## H2SO4 [P212121]
ML-r2SCAN+rVV10 results
phonon band center: 850 1/cm

## hexagonal Mo3 Os1 Se6 Te2 [P-6m2]
ML-r2SCAN+rVV10 results
phonon band center: 188 1/cm

## monoclinic Cu1 S3 Si1 [P21/m]
ML-r2SCAN+rVV10 results
phonon band center: 258 1/cm

## orthorhombic O8 Sn1 Zr3 [I212121]
ML-DFT-r2SCAN results
phonon band center: 371 1/cm

## rhombohedral S2 Sc1 Zr1 [R-3m]
ML-DFT-r2SCAN results
phonon band center: 215 1/cm

## monoclinic In3 Na1 S5 [C2/m]
ML-DFT-r2SCAN results
phonon band center: 179 1/cm

## rhombohedral B6 Nd1 Ni12 [R-3m]
ML-DFT-r2SCAN results
phonon band center: 305 1/cm

## hexagonal Ac1 K1 Na2 S4 [P-62m]
ML-r2SCAN+rVV10 results
phonon band center: 162 1/cm

## Na4Sc4TeS7 [P31m]
ML-DFT-r2SCAN results
phonon band center: 194 1/cm

## ZrSi2O6 [Cm]
ML-DFT-r2SCAN results
phonon band center: 501 1/cm

## SrWO3(SeO3) [P21/c]
ML-DFT-r2SCAN results
phonon band center: 365 1/cm

## AuLaN2 [P1]
ML-DFT-r2SCAN results
phonon band center: 292 1/cm

## orthorhombic Al4 Mn7 Ni7 O30 Sr3 [C2221]
ML-r2SCAN+U results
phonon band center: 402 1/cm

## orthorhombic Ac3 Gd5 O12 [I212121]
ML-DFT-r2SCAN results
phonon band center: 266 1/cm

## tetragonal Ga2 Se4 Zn1 [I-4]
ML-r2SCAN+rVV10 results
phonon band center: 161 1/cm

## monoclinic Cs3 F7 Ti1 [C2]
ML-DFT-r2SCAN results
phonon band center: 214 1/cm

## monoclinic Ca2 Cl1 Cu1 H6 [C2/c]
ML-r2SCAN+rVV10 results
phonon band center: 705 1/cm

## tetragonal PtO
ML-DFT-r2SCAN results
phonon band center: 348 1/cm

## Mg6Zn4Ga7Pd12 [Pmma]
ML-DFT-r2SCAN results
phonon band center: 153 1/cm

## monoclinic Cr2 F1 O7 Y1 [P2/c]
ML-DFT-r2SCAN results
phonon band center: 404 1/cm

## orthorhombic B2 C6 Sc1 [Fmm2]
ML-DFT-r2SCAN results
phonon band center: 745 1/cm

## monoclinic Ca2 Cu2 O3 [C2/m]
ML-DFT-r2SCAN results
phonon band center: 286 1/cm

## tetragonal Au2 Ba1 F8 [I422]
ML-DFT-r2SCAN results
phonon band center: 254 1/cm

## Ca2MnO3 [Immm]
ML-DFT-r2SCAN results
phonon band center: 283 1/cm

## monoclinic As1 Mg1 P1 Sn1 [Cc]
ML-DFT-r2SCAN results
phonon band center: 202 1/cm

## orthorhombic Fe2 Mn1 O10 Sc2 Zn2 [Imma]
ML-r2SCAN+U results
phonon band center: 367 1/cm

## monoclinic Bi1 Cr1 S3 [P21/m]
ML-r2SCAN+rVV10 results
phonon band center: 206 1/cm

## Mg2BeZnSn4P8 [P21]
ML-DFT-r2SCAN results
phonon band center: 246 1/cm

## ZnTeO3 [Pbca]
ML-DFT-r2SCAN results
phonon band center: 325 1/cm

## monoclinic Ni3 Pb1 Si4 [P21/m]
ML-DFT-r2SCAN results
phonon band center: 232 1/cm

## cubic K8 N4 Sn1 [Fd-3m]
ML-r2SCAN+rVV10 results
phonon band center: 189 1/cm